{"formula": "hexagonal BaPdSeO6", "sg": "P-6c2, hexagonal", "xc": "ML-DFT-r2SCAN", "maximum piezoelectric strain constant in shear [pC/N]": 6.2}